- amorphous Zr70Y21Al9 oxynitride with 62% N: ML-r²SCAN+rVV10 (remark: a learned potential made the glass) E_form -2.39 eV per atom
- Na5Zn3Sn7Sb3As6 in P3m1, No. 156: ML-DFT-r2SCAN E_f -0.31 eV per atom
- Hf2Au on Si(111): ML-DFT-r2SCAN γ_int 0.33 J/m²
- I4/mmm ZrH2(101) deposited on F-43m CdSe(110): ML-r²SCAN+rVV10 (remark: this method failed a lab check) W_sep 0.97 J/m²
- Li2ScZrSb8O15N in C2, No. 5: ML-r²SCAN+rVV10 electron effective mass m* 1.09 m_e
- Al3HgTe3Se in R3m, No. 160: ML-r²SCAN and r²SCAN+rVV10 low-frequency dielectric constant 10.1
- β-Ga0.75Al1.25O3/β-Ga1.75In0.25O3 interface grown on β-Al0.5In0.25Ga1.25O3(010): an ML model of a dielectric-dependent hybrid with spin–orbit coupling (remark: this method failed a lab check) conduction band discontinuity ΔE_c (positive if higher in the second layer) -1.48 eV
- BL YI3: ML-r²SCAN+rVV10 (remark: this method failed a lab check) work of separation W_sep 0.171 J/m²
- GaSb0.625As0.375/In0.0625Al0.4375Ga0.5As0.3125P0.6875 interface grown on In0.3125Ga0.6875As(001): ML-HSE06 with spin–orbit coupling (remark: this method failed a lab check) valence band discontinuity ΔE_v (positive if higher in the first layer) 0.96 eV
- CeCdSbN in P4/nmm, No. 129: ML-DFT-r2SCAN effective mass (holes) 0.43 m_e
- K3BiO4 in P-1, No. 2: ML-DFT-r2SCAN (remark: without LO-TO splitting) highest phonon wavenumber at q = 0 (without LO–TO splitting) 614 cm-1
- AsTeO4Br in Pmn21, No. 31: ML-r²SCAN+rVV10 estimated band gap 3.11 eV
- La2NpO2F8(100) surface in C2/c, No. 15, from the bulk band edges: ML-DFT-r2SCAN ionization potential (IP) 7.72 eV
- CaPd3Bi2 in C2/m, No. 12: ML-DFT-r2SCAN bulk modulus K 80 GPa
- CVO4 in I-4, No. 82: ML-r²SCAN+U bulk modulus K 14.2 GPa
- Y5Ni2Te2 in Cmcm, No. 63: ML-r²SCAN+rVV10 estimated band gap 0.00 eV
- Ag9Au17Sb(10-10) surface in P-62m, No. 189: an ML model of the study of adsorption in HSE06 (starting from r²SCAN's structures) adsorption energy E_ads of H2O calculated with the HSE06 hybrid functional -0.28 eV
- CaSe(102) surface in P42/mnm, No. 136: ML-DFT-r2SCAN ionization potential (IP) 5.15 eV
- C6H26P2Mn3N8Cu6 in P-1, No. 2: ML-r²SCAN+rVV10 G-modulus 10.9 GPa
- Sc2ZrO5 in C2/c, No. 15, neutral oxygen vacancy (V_O), O-rich chemical potentials: ML-DFT-r2SCAN defect formation enthalpy ΔH_f 6.82 eV
- NdAuGe in P63mc: ML-PBEsol with spin–orbit coupling electron-phonon resistivity at 300 K 76 micro-ohm cm
- Fm-3m MgS(100)/Cmc21 K2S3(010) interface: ML-r²SCAN+rVV10 with HSE06 band edges valence band discontinuity ΔE_v (positive if higher in the film) -0.41 eV
- Fe3Ni2B3(110) surface in I-42m, No. 121: ML-DFT-r2SCAN surface energy σ 2.48 J/m²
- Cu in R-3m, No. 166, dilute P impurity: ML-r²SCAN+rVV10 enthalpy of solution from the pure element 0.17 eV